Estimated by a model fitted to DFT

We ran ML-hybrid DFT (HSE06) on Al on Hf's site next to Lu on Hf's site in monoclinic HfO2 in P21/c (remark: shallow levels aren't counted) and found that its transition level above valence band (0/-2) is 1.43 eV.

When As_N–K_i in wurtzite aluminum nitride is calculated with ML-hybrid DFT (HSE06) (remark: shallow levels aren't counted), the transition level above valence band (+4/+3) is 0.13 eV.

We ran surrogate hybrid DFT (HSE06) on C_O–N_O in theta-aluminum oxide (remark: shallow levels aren't counted) and found that its transition level above valence band (+2/+1) is 2.4 eV.

When Ti on Si's site next to Ti on Si's site in 4H-SiC in P63mc is calculated with estimated hybrid DFT (HSE06) (remark: shallow levels aren't counted), the transition level above valence band (0/-1) is 2.85 eV.